# Learned estimates of DFT results for real and hypothetical materials

Crystal	Symmetry	System	Functional	Remark	Result
ZrLa3W4	Immm, #71	-	ML-r²SCAN	-	least unscreened plasma energy over polarisations 2.46 eV
ScOBr	Pmmn, #59	native bromine interstitial, in the growth limit that most favours this defect	ML-r²SCAN+rVV10 with HSE06 band edges	further charges may be stable	formation energy with Fermi level at valence band top (charge -1) 4.06 eV
Au3NbTe4	P-43m, #215	indium dopant on a niobium site	ML-DD-RSH-CAM	further charges may be stable	transition level below conduction band (0/-1) 1.39 eV
ZrNb3Al2C2	Cm	-	ML-r²SCAN	-	states at the Fermi level 0.347 per eV per atom
Ca4Mg3Zn6Ag4Pd3	Cm	-	ML-r²SCAN	-	wavelength (dip in reflectance) 461 nm
Sr2Ca(BO3)2	C2/m, #12	-	ML-r²SCAN	-	vibrational free energy (50 K) 84.9 meV/atom
molybdenum disilicide-type MoSi2 (110) with a CoAl (110) overlayer	-	-	ML-r²SCAN+rVV10	-	spacing 2.08 Å
Si9H16Se	P31, #144	-	ML-r²SCAN+rVV10	-	density 1.48 g/cm³